Rough figures, taken from calculations and perturbed at random

compound & symmetry & system & method & remark & result \\
\hline
α-Al2O3 & R-3c & carbon replacing an aluminum atom next to nitrogen replacing an oxygen atom & approximate HSE06 & - & distance of the 0/-2 level below the conduction band 2.97 eV \\
crystalline InGaZnO4, with Ga and Zn ordered in rows & - & Al_Ga-F_i pair & approximate HSE06 & Al_Ga–F_i can rearrange into a lower defect & transition level below conduction band (0/-1) 1.93 eV \\
3C-GaP & - & Cd_Ga-O_P complex & approximate HSE06 & - & charge transition level (0/-2) below the conduction band minimum 0.77 eV \\
β-Ga2O3 & C2/m & Ti at a site normally held by Ga adjacent to one Si atom in place of a host Ga atom & approximate HSE06 & - & energy of the +2/+1 transition below the conduction band bottom 1.21 eV \\
β-SiC & - & Al_Si-C_Si pair & approximate HSE06 & - & E_C − ε(+1/0) 2.51 eV \\
wurtzite AlN & - & 1NN complex of a vacancy on the Al sublattice with S occupying one N site & approximate HSE06 & S_N–v_Al can rearrange into a lower defect & 0/-1 thermodynamic level below the CBM 3.79 eV \\
polar orthorhombic HfO2 & - & Y replacing a Hf atom paired with a missing O atom & approximate HSE06 & - & -1/-3 level below the conduction band minimum 0.8 eV \\
litharge-type SnO & - & F_O substitution paired with Y on the Sn site & approximate HSE06 & F_O–Y_Sn(+2) has rearranged away from the named sites; F_O–Y_Sn(0) has rearranged away from the named sites & distance of the +2/0 level below the conduction band -0.12 eV \\
HfZrO4 & Pc & nearest-neighbour configuration of substitutional Mg on the Hf site and a single Y atom replacing Hf, an ordered alloy & approximate HSE06 & the host may rearrange around Mg_Hf–Y_Hf(+1); Mg_Hf–Y_Hf can rearrange into a lower defect & E_C − ε(+1/0) 4.79 eV \\
rhombohedral LaAlO3 & - & H_i interstitial beside the O vacancy & approximate HSE06 & the atom fills the vacancy & transition level below conduction band (+3/+1) 3.64 eV \\
diamond-cubic Ge & - & P_Ge-P_Ge pair & approximate HSE06 & - & E_C − ε(+1/0) 0.37 eV \\
silicon & - & complex of a B_Si substitution and tellurium in place of one silicon atom & approximate HSE06 & - & energy of the +1/0 transition below the conduction band bottom 0.1 eV \\